Estimates for ideal, clean interfaces

According to estimated r2SCAN+rVV10, the Pd13Te3(100) [Fd-3m]/ThRh3(100) [Pm-3m] interface has a work of separation of 3.5 J/m².
According to estimated r2SCAN+rVV10, Pm-3m Ti3AlC(111) on P4/nmm BaZrN2(001) (remark: this method failed a lab check: work of separation) has a work of separation of 1.2 J/m².
According to estimated r2SCAN+rVV10, the Ti3AlC(100) [Pm-3m]/Hf3AlN(021) [Cmcm] interface has a work of separation of 3.86 J/m².
According to estimated r2SCAN+rVV10, the NbO(110) [Pm-3m]/Mo3B2(201) [P4/mbm] interface has a work of separation of 3.28 J/m².
According to estimated r2SCAN+rVV10, the Ca2SnO4(010) [Pbam]/InF3(01-12) [R-3c] interface has a work of separation of 1.67 J/m².
According to estimated r2SCAN+rVV10, the interface between Pt(001) and Li2SiO3(100) (remark: this method failed a lab check: a work of adhesion's change between two substrates) has a work of separation of 0.63 J/m².
According to estimated r2SCAN+rVV10, the AlInN2(100) [Pmc21] [wurtzite (11-20)]/TiO2(101) [I41/amd] interface has a work of separation of 1.35 J/m².
At the estimated r2SCAN+rVV10 level, Be(0001) on Ti-ended Ti5Si3(0001) (Mn5Si3 structure) (remark: this method has passed no lab check, and failed one on pairs that react) shows a work of separation of 3.1 J/m².
According to estimated r2SCAN+rVV10, the interface between Ce(001) and Co-terminated CoSi(111) (remark: this method has passed no lab check, and failed one on pairs that react) has a work of separation of 3.54 J/m².
At the estimated r2SCAN+rVV10 level, the CaMoO4(112) [I41/a]/CaF2(111) [Fm-3m] interface shows a work of separation of 0.83 J/m².
According to estimated r2SCAN+rVV10, the ScSi(010) [Cmcm]/SrPd2(110) [Fd-3m] interface has a work of separation of 2.79 J/m².
At the estimated r2SCAN+rVV10 level, the Cu3Al(001) [Pmmn]/Ca(111) [Fm-3m] interface shows a work of separation of 2.17 J/m².
According to estimated r2SCAN+rVV10, P6222 TaGe2(0001) on F-43m InP(111)B (remark: this method failed a lab check: work of separation) has a work of separation of 1.82 J/m².
At the estimated r2SCAN+rVV10 level, the MoSi2(110) [I4/mmm]/Cr2AlC(0001) [P63/mmc] interface shows a work of separation of 5.09 J/m².
According to estimated r2SCAN+rVV10, the CsPbCl3(110) [Pm-3m]/AlInAs2(112) [P-4m2] [zincblende (110)] interface has a work of separation of 0.54 J/m².
At the estimated r2SCAN+rVV10 level, P6/mmm ThIr5(0001) on I-42m V3S(101) shows a work of separation of 5.11 J/m².
According to estimated r2SCAN+rVV10, I41/amd HfSiO4(110) on Fm-3m TmN(100) has a work of separation of 0.76 J/m².
At the estimated r2SCAN+rVV10 level, the Ti2O3(0001) [R-3c]/Ga2O3(0001) [R-3c] interface (remark: this method failed a lab check: work of separation) shows a work of separation of 3.42 J/m².
According to estimated r2SCAN+rVV10, the interface between K(110) and TaSi2(0001) (remark: this method has passed no lab check, and failed one on pairs that react) has a work of separation of 0.97 J/m².
According to estimated r2SCAN+rVV10, the Ti5Si3(10-10) [P63/mcm]/LiI(110) [Fm-3m] interface (remark: this method failed a lab check: work of separation) has a work of separation of 1.05 J/m².
At the estimated r2SCAN+rVV10 level, P4/nmm SrTiN2(001) on Pm-3m TlCl(100) shows a work of separation of 0.47 J/m².
According to estimated r2SCAN+rVV10, the Fe(110) [Im-3m]/Pd4Se(100) [P-421c] interface has a work of separation of 3.75 J/m².
At the estimated r2SCAN+rVV10 level, Cmcm Hf3AlN(001) on I4/mmm RbAgO(101) (remark: this method failed a lab check: work of separation) shows a work of separation of 2.42 J/m².
According to estimated r2SCAN+rVV10, RuAl(110) on MgO(110) (rock salt structure) (remark: this method failed a lab check: a work of adhesion's change between two substrates) has a work of separation of 2.2 J/m².